1. Cu(001) on TiAl-terminated antiperovskite-structured Ti$_3$AlN(111): ML-r²SCAN+rVV10 (remark: this method failed a lab check) work of separation 4.1 J/m²
2. Ti$_5$InGa$_2$Cu$_2$ (space group Pmm2): ML-r²SCAN formation energy -0.3 eV per atom
3. YFeO3 (space group P21/m): ML-r²SCAN (remark: without LO-TO splitting) highest zone-center phonon frequency 705 cm⁻¹
4. BaF2 (space group Pnma), Na on Ba's site, in the growth that favours it most: ML-r²SCAN with HSE06 band edges (remark: further charges may be stable) formation energy with Fermi level in mid gap -1.9 eV
5. Sc$_3$RhS$_6$ (space group C2/c): ML-r²SCAN hole mass 1.0 m_e
6. RbYIn2OI4 (space group P2/m): ML-r²SCAN formation energy -1.5 eV per atom
7. C8H7KO2V (space group P-1): ML-r²SCAN+rVV10 bulk modulus 15 GPa
8. C2/m Hf2Te(001) on Fm-3m Rh2P(111), fit 2: ML-r²SCAN+rVV10 (remark: this method failed a lab check) work of separation 2.1 J/m²
9. perovskite calcium stannate, tin-site antimony (Sb$_{Sn}$): ML-HSE (remark: further charges may be stable) transition level above valence band (+1/0) 4.2 eV
10. amorphous Ge$_8$Si$_{36}$S$_{56}$ (at.%): ML-r²SCAN+D3 (remark: a learned potential made the glass) predicted gap without tail states 2.4 eV
11. SiIr$_3$Al$_2$ (space group P4/mmm), (103) slab: an ML model of the study of adsorption in HSE06 (starting from r²SCAN+rVV10's structures) adsorption energy of CO by HSE06 -1.9 eV
12. Hf7Cu10 (space group Cmce): ML-r²SCAN formation energy -0.1 eV per atom
13. amorphous Ti$_{0.42}$Si$_{0.42}$Ta$_{0.16}$O$_{1.44}$N$_{0.43}$: ML-r²SCAN (remark: a learned potential made the glass) formation energy -2.5 eV/atom
14. monolayer GaSe on Td-MoTe2: ML-r²SCAN+rVV10 unrelaxed work of separation 0.2 J/m²
15. CdSnTe$_2$ (space group R3m), temperature: 300: ML-r²SCAN+rVV10 mean lattice thermal conductivity with one isotope of each element at 300 K by the Boltzmann equation in r2SCAN 1.3 W/(m K)
16. amorphous Sb32Co28Te40: ML-r²SCAN with HSE06's shift (remark: a learned potential made the glass; this method failed a lab check) predicted Tauc gap 1.2 eV
17. Al$_3$ReO$_6$ (space group R$\bar{3}$): ML-r²SCAN shear modulus 139 GPa
18. Li2ZnSnSe4 (space group I222), (100) surface: ML-r²SCAN+rVV10 ionization potential 6.2 eV
19. MgSb$_2$O$_6$(101) contacted by Nb$_6$C$_5$(11$\bar{1}$): ML-r²SCAN+rVV10 with HSE06 band edges (remark: this method failed a lab check) electron barrier -0.1 eV
20. Sc5Rh2Al4 (space group Pbam), (021) surface: ML-r²SCAN work function 3.6 eV
21. BiSbTe$_3$ (space group R3m), bismuth-site palladium (Pd$_{Bi}$), in the growth that favours it most: ML-r²SCAN+rVV10 with HSE06 band edges (remark: further charges may be stable) formation energy with Fermi level in mid gap 0.7 eV
22. YScS$_3$ (space group R$\bar{3}$c): ML-r²SCAN, quasi-harmonic to first order mean linear thermal expansion at 300 K by r2SCAN 8 10⁻⁶/K
23. HfBe$_6$Sn$_2$O$_{12}$ (space group Pm), native oxygen interstitial (O$_{i}$): ML-r²SCAN with HSE06 band edges (remark: further charges may be stable) transition level above valence band (+1/0) 1.1 eV
24. Dy$_2$GeTe$_4$ (space group R$\bar{3}$m), (21$\bar{3}$1) slab: ML-r²SCAN (remark: 4f levels left out) ionization potential 5.2 eV
25. DyCuBi$_4$S$_8$ (space group R$\bar{3}$m): ML-r²SCAN static dielectric constant 50
26. Cs$_3$Ag(PO$_4$)$_2$ (space group C2/m), (100) slab: ML-r²SCAN ionization potential 5.2 eV
27. Pb$_3$ZrTi$_2$O$_9$ (space group Cm), lead-site ruthenium (Ru$_{Pb}$), in the growth that favours it most: ML-r²SCAN with HSE06 band edges (remark: further charges may be stable) formation energy with Fermi level in mid gap 1.9 eV
28. SrBr$_2$·6H$_2$O (space group P321): ML-r²SCAN and r²SCAN+rVV10 static dielectric constant 7
29. TiZrC$_2$ (space group P6$_3$/mmc), (10$\bar{1}$2) slab: ML-r²SCAN adsorption energy of H by r2SCAN -1.3 eV
30. amorphous (Ta$_2$O$_5$)$_{0.361}$(TiO$_2$)$_{0.435}$(WO$_3$)$_{0.204}$: ML-r²SCAN (remark: a learned potential made the glass) static dielectric constant 20
31. Ni2CuB (space group C2/m), neutral B vacancy, B-rich: ML-r²SCAN formation energy 1.4 eV
32. junction between AlGaP (Al fraction 0.5) and ZnMgS (Zn fraction 0.0625) (substrate: AlAs$_{0.125}$P$_{0.875}$(110)): ML-HSE06 + SOC (remark: this method failed a lab check) electron barrier from the first layer into the second 0.3 eV